Estimates for ideal, clean interfaces

{"formula": "I41md TaP(103)/P42/mnm ZnF2(100) interface", "xc": "ML-r2SCAN+rVV10", "remark": "this method failed a lab check: work of separation", "separation work [J/m2]": 0.98}
{"formula": "Cmcm Fe3Al2Si4(010)/P63/mmc RhTe(10-10) interface", "xc": "ML-r2SCAN+rVV10", "separation work [J/m2]": 2.38}
{"formula": "Fm-3m ThP(100) on P-3m1 Ba5Ta4O15(0001)", "xc": "ML-r2SCAN+rVV10", "remark": "this method failed a lab check: work of separation", "separation work [J/m2]": 0.62}
{"formula": "P-3m1 Pr2O3(0001)/P-3m1 CaMg2N2(0001) interface", "xc": "ML-r2SCAN+rVV10", "separation work [J/m2]": 1.13}
{"formula": "P-4m2 Si3Ge(210) [diamond structure (310)]/Pnma BaI2(001) interface", "xc": "ML-r2SCAN+rVV10", "separation work [J/m2]": 0.68}
{"formula": "R-3c AlF3(0001)/Pnma SnSe(100) interface", "xc": "ML-r2SCAN+rVV10", "separation work [J/m2]": 0.21}
{"formula": "P213 PtAl(111) on Pm-3m NdB6(111)", "xc": "ML-r2SCAN+rVV10", "separation work [J/m2]": 2.42}
{"formula": "Fm-3m Au(111) on P21/m TiS3(001)", "xc": "ML-r2SCAN+rVV10", "remark": "this method failed a lab check: work of separation", "separation work [J/m2]": 0.61}
{"formula": "I-42m Zr3GeO8(103)/Pnma TlAgTe(001) interface", "xc": "ML-r2SCAN+rVV10", "separation work [J/m2]": 0.9}
{"formula": "Fm-3m Ni(111) on P63/mmc Ti3Al(0001)", "xc": "ML-r2SCAN+rVV10", "separation work [J/m2]": 4.99}
{"formula": "R-3m PdCoO2(01-15)/Fm-3m NaF(100) interface", "xc": "ML-r2SCAN+rVV10", "remark": "this method failed a lab check: work of separation", "separation work [J/m2]": 0.51}
{"formula": "P21212 Pd7Se4(100)/Fm-3m Au(100) interface", "xc": "ML-r2SCAN+rVV10", "separation work [J/m2]": 2.14}
{"formula": "R-3m LiPb(11-20) on Fm-3m Al(111)", "xc": "ML-r2SCAN+rVV10", "separation work [J/m2]": 1.09}
{"formula": "Im-3m W(110)/Fm-3m Co2MnGe(111) interface", "xc": "ML-r2SCAN+rVV10", "separation work [J/m2]": 5.16}
{"formula": "R-3m CuCrO2(1-102)/Cmcm CsCuO(010) interface", "xc": "ML-r2SCAN+rVV10", "separation work [J/m2]": 0.63}
{"formula": "Fm-3m Pb(100) on P-3m1 SrMg2N2(10-11)", "xc": "ML-r2SCAN+rVV10", "remark": "this method failed a lab check: work of separation", "separation work [J/m2]": 0.69}
{"formula": "P4mm BaTiO3(100) on F-43m GaP(100)", "xc": "ML-r2SCAN+rVV10", "separation work [J/m2]": 1.34}
{"formula": "Pnma Ru4Si3(001) on P63/mmc MgMoN2(0001)", "xc": "ML-r2SCAN+rVV10", "remark": "this method failed a lab check: work of separation", "separation work [J/m2]": 2.15}
{"formula": "Pm-3m Ba3SnO(110)/Pm-3m ScPt(110) interface", "xc": "ML-r2SCAN+rVV10", "separation work [J/m2]": 0.81}
{"formula": "I4/mmm VNi3(112)/I41/amd Sn(110) interface", "xc": "ML-r2SCAN+rVV10", "separation work [J/m2]": 2.8}
{"formula": "AgMg(110) on RuO2(100) (rutile structure)", "xc": "ML-r2SCAN+rVV10", "remark": "this method has passed no lab check, and failed one on pairs that react", "ideal work of separation (W_sep) [J/m2]": 2.55}
{"formula": "Im-3m Fe(100)/Pm-3m ThRh3(100) interface", "xc": "ML-r2SCAN+rVV10", "separation work [J/m2]": 5.47}
{"formula": "Fm-3m ThN(100)/P-42m AgIn5Se8(001) interface", "xc": "ML-r2SCAN+rVV10", "remark": "this method failed a lab check: work of separation", "separation work [J/m2]": 1.52}
{"formula": "Pnma YCuS2(100) on P21/c HfO2(111)", "xc": "ML-r2SCAN+rVV10", "separation work [J/m2]": 1.05}